Rough figures, taken from calculations and perturbed at random.

Within the approximate r2SCAN+rVV10 with HSE06 band edges approximation, the VBM of the film relative to the substrate for the monoclinic AlGa3N4(010) [wurtzite (11-20)]/trigonal GeO2(10-10) interface takes the value 1.40 eV.
Using approximate r²SCAN, we find that the highest transition state energy for dopant hopping for Ga migration by the vacancy mechanism in Mo (Im-3m, bcc, on Mo's site, paired with a vacancy of Mo) is about 0.7 eV.
With approximate HSE06, the binding energy E_b for p-type limit, E_F = E_v (positive means attraction) for a vacant tin site adjacent to yttrium incorporated on the tin sublattice in α-SnO is 1.0 eV.
For the VBM of the first layer relative to the second layer of an In0.75Ga0.25P/In0.6875Al0.3125P heterostructure (substrate: GaP0.5Sb0.5(001)), approximate HSE06 + SOC yields 0.00 eV.
Method: approximate HSE06; property: (-/2-) double acceptor level above the valence band; structure: substitutional gold adjacent to substitutional aluminum in diamond cubic Si; value: 1.02 eV.
For Al vacancy in wurtzite AlN (P63mc) (remark: v_Al can rearrange into a lower defect), the approximate r²SCAN (-/2-) double acceptor level above the valence band is 2.00 eV.
[approximate HSE06 + SOC] The VBM of the first layer relative to the second layer for an AlAs0.875Sb0.125/Al0.3125Ga0.6875As0.75Sb0.25 heterostructure (substrate: AlAs0.875Sb0.125(110)) is about -0.40 eV.
If you need the change in electron barrier height (ΔΦ_B,n) for the Ga-doped a-Co0.50Si0.50/Si contact (sample 3, dopant on Si site 4 in plane 3, with 4 Si neighbors), approximate r2SCAN (VASP, unrelaxed) gives about 0.63 eV.
Result for a vacant nitrogen site adjacent to boron on the nitrogen site in hexagonal BN, approximate PBE0 level, binding energy E_b for B_{N}^0 + Va_{N}^+ -> (B_{N}–Va_{N})^+ (positive means attraction): about 1.1 eV.
